Estimated by a model fitted to DFT

Compound, Method, Remark, Work of separation [J/m²]
Fd-3m LaRh2(111) on R-3 NaBiO3(0001), surrogate r²SCAN+rVV10, this method failed a lab check: work of separation, 4.3
P6/mmm BaAg5(0001) grown on P6_3/mmc Pr(0001), surrogate r²SCAN+rVV10, -, 2
Pnnm CrB4(001) grown on Pm-3m Fe4N(110), surrogate r²SCAN+rVV10, -, 4.5
P6_3/mmc Ta3AlC2(0001) grown on F-43m InP(111)A, surrogate r²SCAN+rVV10, this method failed a lab check: work of separation, 3.3
Fm-3m CeO2(111) grown on P6_3/mmc SrAgP(0001), surrogate r²SCAN+rVV10, -, 1
I4/mmm Mn2Au(110) grown on C2/m Pt3Si(11-1), surrogate r²SCAN+rVV10, -, 3.2
P43212 Y2Ge2O7(100) on P63mc InN(0001)A, surrogate r²SCAN+rVV10, -, 2
P6/mmm MgB2(10-11) grown on I4/mmm Sr4P2O(001), surrogate r²SCAN+rVV10, this method failed a lab check: work of separation, 0.9